Estimates, from a fitted model

# ML-estimated Young's modulus E [GPa]; ML-estimated volume per atom [Å³]
AlV$_{2}$N is 286 11.6
Si$_{2}$B$_{2}$O$_{7}$ (C2/m, #12) is 176 10.6
CeLaSi is 67 29
Si$_{0.94}$Sb$_{0.06}$ is 132 21
Nd$_{0.4}$Pr$_{3.6}$Co$_{2}$In$_{0.985}$Ge$_{4}$ is 109 22
V$_{0.7}$Co$_{0.3}$ is 208 12.7
Pt$_{0.4}$Rh$_{0.6}$ is 306 14.3
Er2Cd3Sb2P2 is 77 25